Surrogate-model predictions for possibly hypothetical materials.

- Cu2 S2 Sr1 (space group I4_1/amd): ML-r2SCAN and HSE06 static relative permittivity 10.6
- S4 Te1 Zr1 (space group P2/m): ML-r2SCAN and r2SCAN+rVV10 static relative permittivity 70
- Co1 Li1 S2 (space group P-3m1): ML-r2SCAN and r2SCAN+rVV10 static relative permittivity 15.1
- Ag1 Gd1 S3 (space group Pnma): ML-r2SCAN+U and HSE06 static relative permittivity 14.8
- Mo2 Se8 Si1 (space group P1): ML-r2SCAN and r2SCAN+rVV10 static relative permittivity 9.8
- As3 B3 N1 Rb3 (space group P2_1): ML-DFT-r2SCAN static relative permittivity 7.1
- AcBO3 (space group P-62c): ML-PBE0 static relative permittivity 11.5
- Sr3Al2N4 (space group Pnna): ML-DFT-r2SCAN static relative permittivity 19.3
- Sc2ZnO4 (space group Pnma): ML-DFT-r2SCAN static relative permittivity 18.2
- LiGeO(OH)3 (space group R-3): ML-r2SCAN+rVV10 static relative permittivity 5.14
- Mg2Hg2TeSe3 (space group Cmc21): ML-HSEsol static relative permittivity 11.6
- Co1 Li3 O3 (space group P-1): ML-r2SCAN+U and HSE06 static relative permittivity 8.5
- Ga1 O8 Ru1 Sr4 (space group Cmmm): ML-r2SCAN and HSE06 static relative permittivity 19.8
- Cd2 O35 Si17 (space group P1): ML-DFT-r2SCAN static relative permittivity 5.38
- In1 Li1 S1 Se1 (space group P-1): ML-r2SCAN+rVV10, with HSE06's ε∞ static relative permittivity 7.8
- Mg4 Mo2 O9 (space group P-3c1): ML-r2SCAN+U and HSE06 static relative permittivity 15.1